Estimates for ideal, clean interfaces

We ran estimated r²SCAN+rVV10 on zinc (0001)/titanium dioxide (001) (brookite structure) (remark: this method failed a lab check: a work of adhesion's change between two substrates) and found that its work of separation is 0.68 J/m². When an YPd$_3$ (110) [Pm-3m]/magnesium bismuthate (110) [P4$_2$/mnm] stack is calculated with estimated r²SCAN+rVV10 (remark: this method failed a lab check: work of separation), the work of separation is 4.61 J/m². When a chromium antimonide (10-10) [P6$_3$/mmc]/lanthanum monosulfide (100) [Fm-3m] stack is calculated with estimated r²SCAN+rVV10, the work of separation is 1 J/m². We ran estimated r²SCAN+rVV10 on a zirconium silicon selenide (001) [P4/nmm]/copper indium diselenide (101) [I-42d] stack (remark: this method failed a lab check: work of separation) and found that its work of separation is 0.23 J/m².